ML estimates for known or invented materials:

[ML-r2SCAN] Sc₂MnSi₂ [No. 12]: spin polarisation of current = 7 %
[ML-r2SCAN] Rh₄Be₃Co [No. 11]: Poisson ratio = 0.292
[ML-r2SCAN] RhPO4 [P2]: net moment = 0.000 μB/atom
[ML-r2SCAN] Ge₃Bi₂₁Ir₁₆ [No. 66]: reflectance (450 nm) = 52.6 %
[ML-r2SCAN+rVV10] Au(001) in contact with W₂C(111) (remark: this method failed a lab check): work of adhesion (at most twice the metal's surface energy) = 2.88 J/m²
[ML-r2SCAN] PdCo₃Ru₃S₄ [No. 187]: hydrostatic bulk modulus = 178 GPa
[ML-r2SCAN] TaRuAs(100) [No. 216]: tensile surface stress averaged over directions = 2.72 N/m
[ML-r2SCAN with HSE06's shift] amorphous Zn46As39In11Ga4 oxide (remark: a learned potential made the glass; this method failed a lab check): refractive index at 633 nm = 1.909
[ML-r2SCAN] Co₂RuO₅ [No. 51]: lead of parallel spins over the best other order = -60 meV per magnetic atom
[ML-r2SCAN] Pd₂Cu₃Au [No. 65]: elastic constant (C33) = 197 GPa
[ML-r2SCAN+SOC] PdTiWO6 [P212121]: valence spin splitting coefficient α = 0.1054 eV Å
[ML-r2SCAN] LaNd₃Al₈Ge₈ [No. 71]: interband ε2 (0.75 eV) = 52